Estimates only: a machine-learned model predicted what each named method would give, and no value below is a calculation or measurement. Some random noise has been added.

Question: For the Sr-on-Mg substitution paired with the Sb-on-Mg substitution at nearest-neighbour distance in MgO, what is the defect-pair binding energy (all species neutral, positive for attraction) in ML-estimated HSE06? Answer: about 0.9 eV.
What does ML-estimated HSE06 give for the binding energy (separated minus paired, all defects neutral) of the first-neighbour pair formed by the Se-on-S substitution and In at a site normally held by W in bulk 2H-WS2? 0.3 eV.
The predicted neutral binding energy (referenced to the two isolated neutral defects, positive if pairing is favoured) for the first-neighbour pair formed by a vacant Mo site and a single Sb atom replacing Mo in monolayer MoSe2, using ML-estimated HSE06, is 1.8 eV.
We report the ML-estimated HSE06 binding energy (separated minus paired, all defects neutral) for the first-neighbour pair formed by the Cr interstitial and a single Ca atom replacing Si in Si (Fd-3m) as 2.5 eV.
Checked the ML-estimated HSE06 neutral binding energy (referenced to the two isolated neutral defects, positive if pairing is favoured) for the first-neighbour pair formed by a vacancy on the S sublattice and P on the S sublattice in monolayer MoS2 and got 1.76 eV.
The ML-estimated r2SCAN+rVV10 result for the relaxed work of separation of In(101) on Al-ended V2AlC(0001) (211 MAX structure) with Cl at a coverage of 1.14 ML where the two meet (remark: this method has passed no lab check, and failed one on pairs that react) is 1.07 J/m2.
We consider the Ir2Si/Ge(111) heterointerface hosting vanadium at an interstitial site (remark: an idealized interface), for which the ML-estimated r2SCAN energy of segregation (dopant at the optimal interface site minus dopant in the semiconductor) is -2.7 eV.
ML-estimated HSE06 | an extra Hf atom between lattice sites in the first coordination shell of one Ni atom in place of a host Mo atom in bulk 2H-MoS2 | complex binding energy (sum of the two neutral formation energies minus that of the neutral pair) | 3.9 eV
The ML-estimated HSE06 prediction for the defect-pair binding energy of substitutional Ga on the Sn site immediately neighbouring S substituting for O in SnO (remark: all defects neutral) is 0.56 eV.
Entry for a single Nb interstitial at the junction of Cd and SiGe(110) (remark: an idealized interface): ML-estimated r2SCAN bulk-to-interface transfer energy (dopant energy at the best interface site minus that in the semiconductor) = -1.07 eV.
With the ML-estimated HSE06 functional, the pair binding energy for one Bi atom in place of a host O atom immediately neighbouring one Cl atom in an interstitial position in wurtzite BeO (remark: all defects neutral) works out to 0.3 eV.
With the ML-estimated r2SCAN functional, the interfacial segregation energy (energy at the preferred interface site, taking the semiconductor interior as zero) for the ScAs/Si(001) interface with an extra W atom between lattice sites (remark: an idealized interface) works out to -1.93 eV.
Applied to the defect in silicon made by adding Al at an interstitial site to a vacancy whose nearest neighbours include three C, ML-estimated HSE06 gives the interstitial trapping energy (energy before capture minus energy after, neutral charge states throughout) as about 6.07 eV.
For a system consisting of LaPd3 on Si(001) with the O_i defect at the interface (remark: an idealized interface), the ML-estimated r2SCAN segregation energy (minimum dopant energy over interface sites minus its energy within the semiconductor) is -1.19 eV.
Our ML-estimated HSE06 estimate of the interstitial detachment energy (cost of moving the added interstitial far from the cluster, all species neutral) for Si (Fd-3m) containing one Al atom in an interstitial position attached to the vacancy-dopant cluster Se2V is 3.54 eV.
